Estimated by a model fitted to DFT

With estimated HSE06, we obtain for tin in place of one germanium atom beside substitutional barium on the germanium sublattice in diamond-cubic Ge [Fd-3m] (remark: shallow levels aren't counted) a position of the +1/0 level above the VBM of 0.17 eV.
With ML-estimated HSE06, we obtain for Zn substituting for Al directly beside Ca substituting for Al in α-Al2O3 [R-3c] a pair binding energy at total charge -1 of 0.39 eV.
With ML-predicted HSE06, we obtain for the K_Hf-Zn_Zr complex in HfZrO4 [Pc] (an ordered alloy) (remark: shallow levels aren't counted) a transition level for +1/-1 relative to the VBM of 1.04 eV.
Calculations on Ba on Ga's site next to N on As's site in zinc-blende GaAs with ML-estimated HSE06 (remark: shallow levels aren't counted) yield a ε(+1/0) − E_V of 0.16 eV.
With ML-HSE06, we obtain for a complex of Se on the O sublattice and interstitial F at nearest-neighbour separation in monoclinic HfO2 [P21/c] a binding energy (positive if they attract) (Se_O(0) + F_i(-1) → Se_O–F_i(-1)) of 0.52 eV.
With surrogate HSE06, we obtain for the Zn_W-Zn_W pair in 2H-WS2 a binding energy for E_F pinned at mid-gap of 0.21 eV.
Calculations on an interstitial Ga atom next to a single Ga interstitial in wurtzite GaN with ML-estimated HSE06 yield an energy gain upon Ga_i(+1) + Ga_i(+1) → Ga_i–Ga_i(+2) of 0.58 eV.
Calculations on Nb migration by the vacancy mechanism in YOF [R-3m] (rhombohedral, on Y's site, paired with a vacancy of Y, charge -2) with estimated r2SCAN yield an energy barrier for diffusion (excluding formation) of 3.33 eV.
With estimated HSE06, we obtain for Co migration by the interstitial mechanism in HfSiO4 [I41/amd] (zircon-type, charge +3) a migration barrier of 0.94 eV.
Calculations on B on Si's site next to Ta on C's site in 4H-SiC [P63mc] with ML-predicted HSE06 yield an equilibrium binding energy at mid-gap of 1.94 eV.
With ML-predicted HSE06, we obtain for Al at a La site next to interstitial Fe in hexagonal La2O3 an energy released by the reaction Al_La(-1) + Fe_i(-1) → Al_La–Fe_i(-2) of 0.7 eV.
Calculations on Hf on interstitial sites in the +4 charge state in orthorhombic YF3 with ML-HSE06 yield a diffusion barrier of 2.27 eV.
Calculations on the N_Se substitutional defect adjacent to substitutional Ga on the W site in 2H-WSe2 [P63/mmc] with surrogate HSE06 (remark: shallow levels aren't counted) yield a 0/-1 level below the conduction band minimum of 1.07 eV.
With ML-predicted r2SCAN, we obtain for interstitial Pt carrying total charge +1 in SnO [P4/nmm] (tetragonal) a migration barrier of 0.78 eV.
With ML-estimated HSE06, we obtain for a Cu_i interstitial beside a Sb_Ti substitution in anatase TiO2 [I41/amd] a charge-neutral pair binding energy of -0.08 eV.
With estimated HSE06, we obtain for a vacancy of Si next to interstitial Cu in diamond cubic Si (remark: shallow levels aren't counted) an energy of the +1/0 transition above the valence band top of 0.23 eV.
With ML-estimated HSE06, we obtain for C in place of one N atom next to a Cl interstitial in Si2N2O [Cmc21] (remark: shallow levels aren't counted) a location of ε(-1/-2) above the valence band edge of 3.86 eV.
With ML-predicted HSE06, we obtain for Cl substituting for O next to an In_Zr substitution in monoclinic ZrO2 [P21/c] a binding energy (positive if they attract) (between neutral defects) of 5.14 eV.
Calculations on Mn migration by the interstitial mechanism in BAs [F-43m] (zinc-blende, charge 0) with surrogate HSE06 yield a migration barrier of 1.21 eV.
With ML-HSE06, we obtain for Sc on the Sn site paired with a Si_O substitution in rutile SnO2 (remark: shallow levels aren't counted) a +1/0 level relative to the VBM of 2.77 eV.
Calculations on B atom at an interstitial site carrying total charge +3 in GeO2 [P3121] (α-quartz) with estimated r2SCAN yield a migration energy of 0.88 eV.
With estimated HSE06, we obtain for a nearest-neighbor pair of a lithium atom at an interstitial site and a V_Zn vacancy in wurtzite ZnO [P63mc] (remark: shallow levels aren't counted) a ε(0/-1) above the valence band maximum of 0.41 eV.
With ML-HSE06, we obtain for Na at a Ga site next to a Na atom at an interstitial site in β-Ga2O3 a binding energy in the neutral charge state of 3.97 eV.
Calculations on a nearest-neighbor pair of Cd in place of one Ga atom and a Ca_Zn substitution in InGaZnO4 [P2/m] (an ordered alloy) with surrogate HSE06 (remark: shallow levels aren't counted) yield a location of ε(+1/0) above the valence band edge of 0.18 eV.